# Output of a DFT surrogate for possibly hypothetical materials

- BiLa2O2 (space group #139), neutral Bi monovacancy (VBi), Bi-rich: ML-r2SCAN E_f 1.1 eV
- AuHgTe2 (space group #14), neutral Te monovacancy (VTe), Te-rich: ML-r2SCAN E_f 0.9 eV
- TaFeAcSrO6 (space group #7), neutral O monovacancy (VO), O-rich: ML-r2SCAN E_f 6.0 eV
- Y2Ta2As3 (space group #12), neutral As monovacancy (VAs), As-rich: ML-r2SCAN E_f 3.9 eV
- IrVSr2O6 (space group #14), neutral O monovacancy (v_{O}), O-rich: ML-r2SCAN+U E_f 3.6 eV
- ZrYSb (space group #139), neutral Y monovacancy (VY), Y-rich: ML-r2SCAN E_f 2.4 eV
- SrGe2 (space group #194), neutral Ge monovacancy (VGe), Ge-rich: ML-r2SCAN E_f 0.9 eV
- SmCo2Ge2 (space group I4/mmm), neutral Sm vacancy, Sm-rich: ML-r2SCAN E_f 4.4 eV
- SnAg2TeS2 (space group #36), neutral Ag monovacancy (VAg), Ag-rich: ML-r2SCAN+rVV10 E_f 0.6 eV
- Ca6Si3Ge3Ru2 (space group #62), neutral Ca monovacancy (VCa), Ca-rich: ML-r2SCAN E_f 2.4 eV
- ZrV4N (space group C2/c), neutral N vacancy, N-rich: ML-r2SCAN E_f 4.2 eV
- Ru3Pt2ZnO12 (space group #65), neutral O monovacancy (VO), O-rich: ML-r2SCAN E_f 2.5 eV
- Ca5LaMg7Ag7 (space group P4/nmm), neutral Mg vacancy, Mg-rich: ML-r2SCAN E_f 0.9 eV
- UN (space group #187), neutral N monovacancy (VN), N-rich: ML-r2SCAN E_f 4.1 eV
- GaCa2P (space group #63), neutral Ga monovacancy (VGa), Ga-rich: ML-r2SCAN E_f 1.4 eV
- NbB6Mo10Ru3 (space group #156), neutral Mo monovacancy (VMo), Mo-rich: ML-r2SCAN E_f 2.2 eV